None of the values below was calculated or measured; each is a machine-learned estimate of what the named method would yield. Some random noise has been added.

Going by ML-r2SCAN meta-GGA, the bulk-to-interface transfer energy (dopant energy at the best interface site minus that in the semiconductor) for the bismuth-on-Si substitution at the plane of contact between erbium monosilicide (CrB type) and silicon(110) (remark: an idealized interface) should be -0.9 eV.
The ML-r2SCAN+rVV10 prediction for the work of separation after relaxation of B-ended vanadium diboride (0001) coated with indium(101), with an amount of oxygen equivalent to 1 ML at the boundary (remark: this method has passed no lab check, and failed one on pairs that react) is about 1.3 J/m^2.
The ML-HSE06 hybrid DFT data give the pairing energy (> 0 is attractive) for neutral defects for the complex formed by a F vacancy defect and a Ta atom occupying a Ca lattice site in CaF<sub>2</sub> (Fm-3m, cubic) as about -0.94 eV.
Applied to an extra copper atom between lattice sites at the boundary between silicon(001) and a film of amorphous Ga0.7La0.3O1.5 (remark: an idealized interface; a learned potential made the glass), ML-r2SCAN meta-GGA gives the segregation energy (final minus initial energy as the dopant leaves the semiconductor interior for the best interface site) as about -0.82 eV.
ML-r2SCAN+rVV10 puts the work of separation (relaxed, with the impurity staying on whichever surface gives the lower energy) for the gold(001)/molybdenum dioxide (010) interface after the addition of sulfur impurities at 1.2e15 cm⁻² (remark: this method has passed no lab check, and failed one on pairs that react) at 0.7 J/m^2.
The ML-r2SCAN meta-GGA number for the dopant segregation energy (positive if the dopant prefers the semiconductor interior to every interface site) of nitrogen occupying one Ge site at an interface site in the silver/germanium(111) stack (remark: an idealized interface) is -1.48 eV.
For the vacancy-centred BiSb3V cluster in silicon (remark: all defects neutral), we find the ML-HSE06 hybrid DFT cumulative binding energy to be about 6.3 eV.
With ML-HSE06 hybrid DFT, the binding energy (neutral pair from neutral constituents, positive = bound) for the Te-Nb pair (TeSi–NbSi) in diamond cubic Si is 2.03 eV.
